Q: What does ML-RPBE give for the (100) surface of TaTc2As7 [Fmm2]?
A: The adsorption energy of H by RPBE is -0.06 eV.